Estimated by a model fitted to DFT

| Crystal | Theory | Remark | Ideal work of separation [J m-2] |
|---|---|---|---|
| rhombohedral NiTiO3 (0001) covered by hexagonal Co (0001) | estimated r²SCAN+rVV10 | this method failed a lab check: work of separation | 0.8 |
| Pa-3 CuS2(110) on Pa-3 PdAs2(110) | estimated r²SCAN+rVV10 | - | 1.7 |
| orthorhombic SrGd2O4 (100) covered by 1T-PdTe2 (0001) | estimated r²SCAN+rVV10 | this method failed a lab check: work of separation | 0.5 |
| W (110)/MoN (10−10) (δ-MoN structure) | estimated r²SCAN+rVV10 | this method has passed no lab check, and failed one on pairs that react | 4.1 |
| Zn (0001)/TiSi (110) (FeB structure) | estimated r²SCAN+rVV10 | this method has passed no lab check, and failed one on pairs that react | 1.9 |
| tetragonal RbAlF4 (001) covered by cubic MgAg (100) | estimated r²SCAN+rVV10 | this method failed a lab check: work of separation | 0.2 |
| Cmcm TaB(111) on Im-3m Ta(110) | estimated r²SCAN+rVV10 | - | 5.4 |
| tetragonal AuI (001) covered by cubic LiBr (100) | estimated r²SCAN+rVV10 | - | 0.2 |
| tetragonal Mo5Si3 (101) covered by α-MoGe2 (001) | estimated r²SCAN+rVV10 | - | 4 |
| cubic GeTe (111) covered by orthorhombic PtGe (101) | estimated r²SCAN+rVV10 | this method failed a lab check: work of separation | 1.3 |
| Fm-3m Ac(100) on P4/mmm MnAl(001) | estimated r²SCAN+rVV10 | - | 2.4 |
| Im-3m Nb(110) on P-3m1 AgScSe2(10-10) | estimated r²SCAN+rVV10 | this method failed a lab check: work of separation | 2.4 |
| hexagonal Mg (0001) covered by monoclinic Pt6Si5 (001) | estimated r²SCAN+rVV10 | - | 2.6 |
| Al3Sc(111) on MoO2(100) (tugarinovite structure) | estimated r²SCAN+rVV10 | this method has passed no lab check, and failed one on pairs that react | 2.1 |
| cubic BaF2 (110) covered by orthorhombic PdSe2 (001) | estimated r²SCAN+rVV10 | - | 0.3 |
| I41/amd Mo2N(100) on F-43m AlSb(111)A | estimated r²SCAN+rVV10 | this method failed a lab check: work of separation | 1.8 |